Properties predicted by machine learning for real and hypothetical materials.

We ran ML-r2SCAN on CeNi<sub>4</sub>B (P6/mmm) and found that its mean sound speed is 3.35 km/s.